# Approximate values from a learned model for known or invented materials (not calculations)

We ran ML-r²SCAN+U and HSE06 on As2 K1 Mn1 O7 in P-1 and found that its integrated IR intensity (strongest peak) is 1411 km/mol.